Machine-learning estimates, not calculations

Q: What does estimated DFT-HSE06 give for a complex of a vacancy on the nitrogen sublattice and a sulfur dopant on a nitrogen site in GaN (remark: shallow levels aren't counted)?
A: The (+/2+) CTL above the VBM is 2.43 eV.

Q: What does ML-estimated DFT-HSE06 give for a complex of interstitial manganese and a germanium dopant on a silicon site in beta-Si<sub>3</sub>N<sub>4</sub> [P6<sub>3</sub>/m] (remark: shallow levels aren't counted)?
A: The (2+/3+) CTL above the VBM is 0.13 eV.